Estimates, from a fitted model

# ML-estimated refractive index; ML-estimated Young's modulus [GPa]
LiAlSiS4 2.1 49.9
(NH4)2SiCl6 1.6 15.5
Ca0.23Co1.77GeO4 2.0 173
Ca2Li2O12S3 (P213) 1.6 64
Cs3FeC6N6 1.6 29.3
Zn0.91Mg0.04Co0.018Cu0.012Ni0.04Al1.99O4 1.8 269
CsCuF3 1.6 43.5
Na5Ti2Ge2PO13 1.7 101
Cs3Dy2ErS4Se2 2.3 65
KGeClO6 1.6 50.1